formula & method & remark & Young's modulus [GPa] \\
\hline
amorphous Ga39Ti25Si21Ge15 oxide & ML-r2SCAN+rVV10 & a learned potential made the glass & 82 \\
amorphous ScAsSe (atomic ratio Sc:As:Se = 21:23:56) & ML-r2SCAN+rVV10 & a learned potential made the glass & 29.0 \\
amorphous Bi$_{27}$Nb$_{7.4}$La$_{2.6}$O$_{63}$ & ML-r2SCAN+rVV10 & a learned potential made the glass & 49.7 \\
amorphous Se17Te83 & ML-r2SCAN+rVV10 & a learned potential made the glass & 18.4 \\
amorphous NiTaN (atomic ratio Ni:Ta:N = 61:17:22) & ML-r2SCAN & a learned potential made the glass; the modulus is about 15% above a fully relaxed glass's & 140 \\
amorphous Ta45Al36Hf19 oxide & ML-r2SCAN+rVV10 & a learned potential made the glass & 117 \\
amorphous AsSbSe (atomic ratio As:Sb:Se = 32:24:44) & ML-r2SCAN+rVV10 & a learned potential made the glass & 19.5 \\
amorphous CoHfB (atomic ratio Co:Hf:B = 56:15:29) & ML-r2SCAN & a learned potential made the glass; the modulus is about 15% above a fully relaxed glass's & 192 \\